CeS$_{0.2}$Se$_{0.8}$F has an ML-estimated fundamental gap of 1.71 eV.
Input parameters for CoMnO$_{5}$Sr$_{2}$: ML-estimated band-gap energy = 1.6 electron-volts
Property summary for Fe$_{3}$Se$_{5}$W: ML-estimated Debye temperature Θ_D, 197 K.
<!-- Zr0.32In0.8Ir0.98Sb0.9 ML-estimated longitudinal sound velocity: 4.3 km s⁻¹ -->